formula & symmetry & method & remark & absolute value of the spin polarization at E$_F$ [%] \\
\hline
C7Ni & Fm-3m & ML-r2SCAN & - & 2.4 \\
Ru7Bi3O20 & Pmmn & ML-r2SCAN & - & 0.2 \\
ScNiB3 & Cmcm & ML-r2SCAN & - & 2.4 \\
MoZn3NbAs4 & Cm & ML-r2SCAN+rVV10 & - & 1.8 \\
VCa$_5$ & No. 65 & ML-r2SCAN & - & 0.0 \\
UAu$_2$ & No. 191 & ML-r2SCAN & - & 0.0 \\
MnHfTe3 & P4/nmm & ML-r2SCAN+rVV10 & - & 0.5 \\
ErCo2B2 & F-43m & ML-revTPSS & 4f moments left out & 7.3 \\